Surrogate-model predictions for real and hypothetical materials (not simulated directly)

| Crystal | Space group | Functional | Estimated band gap [eV] |
|---|---|---|---|
| Sr₂CeRuO₆ | P2₁/c | ML-HSE06 | 1.53 |
| MgZn₂S₃ | Cc | ML-HSE06 | 3.72 |
| SrLu₂ZnO₅ | Pnma | ML-HSE06 | 4.59 |
| C₆H₉FGaBr₂O₄ | P1̄ | ML-HSE06 | 5.51 |